Estimates for ideal, clean interfaces

crystal	theory	remark	work of separation [J/m²]
zirconium disilicide (001) (Cmcm) on Ba$_{2}$NF(0001) (R-3m)	surrogate r2SCAN+rVV10	this method failed a lab check: work of separation	0.9
Fm-3m Co2MnSi(111) on Pnma NiGe(011)	surrogate r2SCAN+rVV10	-	3.6
Bi$_{2}$Te$_{2}$S(0001) (R-3m) on zinc telluride (111)B (F-43m)	surrogate r2SCAN+rVV10	-	0.3
gallium arsenide (100) (F-43m) on carbon(100) (Fd-3m)	surrogate r2SCAN+rVV10	-	3.6
Fm-3m TaC(100) on P4/mmm CoPt(001)	surrogate r2SCAN+rVV10	-	3.5
LuPd(110) (Pm-3m) on Mo$_{3}$B$_{2}$(100) (P4/mbm)	surrogate r2SCAN+rVV10	-	3.4
copper(II) sulfide (0001) (P6$_{3}$/mmc) on lanthanum fluoride selenide (0001) (P6$_{3}$/mmc)	surrogate r2SCAN+rVV10	this method failed a lab check: work of separation	0.9
Cr(110) on LaInO3(001) (orthorhombic perovskite structure)	surrogate r2SCAN+rVV10	this method failed a lab check: a work of adhesion's change between two substrates	2.9
cobalt(100) (Fm-3m) on tantalum nitride (11-20) (P-6m2)	surrogate r2SCAN+rVV10	-	4
barium calcium tungstate (001) (I4/m) on lanthanum yttrium oxide (100) (Pnma)	surrogate r2SCAN+rVV10	-	1.3
cobalt aluminide (100) (Pm-3m) on zinc indium selenide (100) (I-4)	surrogate r2SCAN+rVV10	this method failed a lab check: work of separation	2.4
strontium nitride bromide (0001) (R-3m) on thallium indium diselenide (100) (I4/mcm)	surrogate r2SCAN+rVV10	-	0.6
actinium(111) (Fm-3m) on Cu$_{3}$Al(100) (Pmmn)	surrogate r2SCAN+rVV10	-	2.5
hafnium tritelluride (001) (P2$_{1}$/m) on vanadium(110) (Im-3m)	surrogate r2SCAN+rVV10	-	2.3
bismuth indate (100) (Pna2$_{1}$) on MgAs$_{4}$(100) (P4$_{1}$2$_{1}$2)	surrogate r2SCAN+rVV10	-	0.9
CuAu(110) (P4/mmm) on molybdenum ditelluride (001) (P2$_{1}$/m)	surrogate r2SCAN+rVV10	-	1.1
sodium oxide (111) (Fm-3m) on KDyS$_{2}$(0001) (R-3m)	surrogate r2SCAN+rVV10	-	0.6
zirconium dichloride (0001) (R3m) on calcium fluoride (111) (Fm-3m)	surrogate r2SCAN+rVV10	-	0.2
gold(100) (Fm-3m) on Ba$_{3}$GeO(010) (Pnma)	surrogate r2SCAN+rVV10	this method failed a lab check: work of separation	1.2
cobalt distannide (101) (I4/mcm) on yttrium orthoaluminate (100) (Pnma)	surrogate r2SCAN+rVV10	this method failed a lab check: work of separation	0.8
I4/mcm SrS2(001) on Pm-3m BaZrO3(110)	surrogate r2SCAN+rVV10	-	1.1
I4/mmm In(101) on P-6m2 WC(10-10)	surrogate r2SCAN+rVV10	-	1.9
rhodium(111) (Fm-3m) on PrHg(100) (Pm-3m)	surrogate r2SCAN+rVV10	-	4.2
Fm-3m PtSn2(111) on Pnma TiB(101)	surrogate r2SCAN+rVV10	-	2.9